Ca2NiIr in R3m by ML-r2SCAN+rVV10 => plasma frequency 3.1 eV
Pd5Ag2Au2 in R-3m, (10-14) surface by ML-r2SCAN meta-GGA => work function 5.0 eV
cubic MgRh2O4 (110) on a cubic aluminum phosphide (110) substrate by ML-r2SCAN+rVV10 with HSE06 band edges => valence offset (film less substrate) -0.6 eV
Zr2B3S in Imm2, (110) surface by ML-r2SCAN meta-GGA => work function 3.7 eV
Nb2PtZn3 in P6_3/mmc by ML-DFT (PBEsol) => formation energy -0.3 eV per atom
Ge2Te5 homobilayer by ML-r2SCAN+rVV10 (remark: this method failed a lab check) => work of separation 0.32 J/m²
amorphous Si89Sr11 oxynitride with 35% N by an ML model of a learned potential => density 2.8 g/cm³
Pt2PdGe in C2/m by ML-r2SCAN meta-GGA => formation energy -0.3 eV per atom
amorphous SiO2/HfO2 stack with an oxide layer whose cations are 75% protactinium and 25% lithium by ML-r2SCAN meta-GGA (remark: a learned potential made the glass; this method failed a lab check; the HfO2 is largely crystalline) => threshold shift -0.41 V
Pt(001) on C-ended W2C(110) (ζ-Fe2N structure) by ML-r2SCAN+rVV10 (remark: this method failed a lab check) => work of separation 3.9 J/m²
EuRe(PO4)2 in C2/m by ML-HSE06 hybrid DFT => estimated band gap 0.7 eV
lithium (110) in contact with Ca-terminated calcium stannate (010) (orthorhombic perovskite type) by ML-r2SCAN+rVV10 (remark: this method failed a lab check) => work of separation 1.1 J/m²
amorphous Si53Hf47 oxide by ML-r2SCAN meta-GGA (remark: a learned potential made the glass) => static dielectric constant 9
MnNi6Ge6 in R-3m by ML-r2SCAN meta-GGA => bulk modulus 146 GPa
YSc3O6 in Ia-3, Mg_Sc center by ML-r2SCAN with HSE06 band edges (remark: further charges may be stable) => transition level above valence band (0/-1) 0.9 eV
NbH4BaPO4·H2O in P21/c by ML-r2SCAN+rVV10 => formation energy -1.7 eV per atom